This document contains no calculations or measurements, only machine-learned estimates of what each named method would give. Some random noise has been added.

For the dopant-decorated vacancy P2V in germanium with an interstitial Pd atom attached, the estimated HSE06 interstitial binding energy (relative to the existing neutral cluster and a distant neutral interstitial, positive if bound) is 3.59 eV.
What does estimated HSE06 give for the neutral-state binding energy of the 1NN complex of substitutional Co on the Ge site with substitutional Ba in germanium? 1.41 eV.
Next is a complex of the Ti-on-Ge substitution and a substitutional Ga atom at nearest-neighbour separation in germanium, where estimated HSE06 puts the association energy (energy released on pairing, with all species neutral) at 0.2 eV.
With exchange and correlation described by estimated HSE06, the neutral-interstitial binding energy for the defect in Si made by adding an interstitial Ag atom to a vacant site bordered by one In in substitutional positions is 3.7 eV.
For silicon with Mn on the Si sublattice sitting right next to the Cr-on-Si substitution (remark: all defects neutral), the estimated HSE06 defect-defect binding energy is about 1.93 eV.
Estimated HSE06 pair binding energy for a complex of an interstitial Nb atom and one Al atom in an interstitial position at nearest-neighbour separation in SiGe (remark: all defects neutral): 1.01 eV.
Here the binding energy (separated minus paired, all defects neutral) for substitutional Al on the Si site adjacent to F at an interstitial site in SiGe is given by estimated HSE06 as 1.1 eV.
Modelling substitutional In on the Ge site as a nearest neighbour of Hf occupying one Ge site in Ge (Fd-3m) with estimated HSE06, one finds that the pairing energy (isolated neutral defects minus neutral pair, positive if bound) is about -0.12 eV.
Within the estimated HSE06 approximation, the neutral-interstitial binding energy for Co at an interstitial site bound to a vacancy whose nearest neighbours include one As in germanium takes the value about 3.62 eV.
